| Crystal | Space group | Theory | Predicted volume deformation potential of the minimum direct band gap [eV] |
|---|---|---|---|
| Sr3Al2P4 | #15 | ML-r²SCAN+rVV10 | 2.1 |
| CrSe3 | #14 | ML-r²SCAN+rVV10 | 2.0 |
| MgSc4O7 | #15 | ML-r²SCAN | -1.2 |
| Sr3TeS2 | #71 | ML-r²SCAN+rVV10 | 2.4 |